A fitted model's guesses (not calculations).

Al0.63Si0.37O1.685 glass; ML-r2SCAN+rVV10 (remark: a learned potential made the glass); Young's modulus: 111 GPa
Er2HfO5 (C2/c, #15); ML-hybrid DFT (HSE06) (remark: without LO-TO splitting); highest zone-center phonon: 762 cm-1
AuMgS2 (P4/nmm, #129), (101) facet; ML-RPBE; adsorption energy of CO by RPBE: -0.28 eV
ZrSi2 on AlN(000-1); ML-r2SCAN with HSE06 band edges (remark: this method failed a lab check); electron barrier: 2.37 eV
AuKRbSb (Pmmn, #59), temperature: 300; ML-r2SCAN+rVV10; mean lattice thermal conductivity with one isotope of each element at 300 K by the Boltzmann equation in r2SCAN: 0.62 W/(m K)
CaMg6O8Zn (C2, #5); ML-DFT (r2SCAN) (remark: without LO-TO splitting); highest zone-center phonon: 610 cm-1
BTaW (Fmmm, #69); ML-DFT (r2SCAN); shear modulus: 190 GPa
Be3O4Zn (P-62c, #190); ML-HSE06 with spin-orbit coupling where it matters, averaged at 300 K, over all directions; mean hole mass in HSE06: 1.83 mₑ